Values estimated by a neural network for real and hypothetical materials:

ML-r2SCAN+rVV10 with HSE06 band edges run on tetragonal AlGaAs2(001) [zincblende (100)] on top of cubic SiGe(110) finished: valence offset (film less substrate) = -0.60 eV